A fitted model's guesses for known or invented materials (not calculations):

- Ga0.9375Al0.0625As/Al0.8125In0.1875As heterojunction, coherently strained to (001)-oriented GaAs: ML-HSE06+SOC (remark: this method failed a lab check) valence-band edge of Al0.0625Ga0.9375As above that of In0.1875Al0.8125As 0.35 eV
- Sr2Mn2CP2 (C2/m, monoclinic): ML-r2SCAN predicted bandgap energy 0.00 eV